Surrogate-model predictions (not simulated directly).

Hf3TeSe5 in P31m was studied in ML-r²SCAN+rVV10, where its estimated band-gap energy equals 0.55 eV.
Within ML-r2SCAN meta-GGA, orthorhombic CaB2S4 in Cccm, no. 66 is found to have an estimated band-gap energy of 2.66 eV.
Within ML-r²SCAN with HSE06's shift, a-AlInSe (atomic ratio Al:In:Se = 38:33:29) (remark: a learned potential made the glass; this method failed a lab check) is found to have an estimated optical gap E_opt from Tauc extrapolation of 1.16 eV.
Within ML-RPBE, rhombohedral Cs2LiSc2RhO4(0001) in R-3m, no. 166 is found to have an OH adsorption energy (RPBE) of -0.32 eV.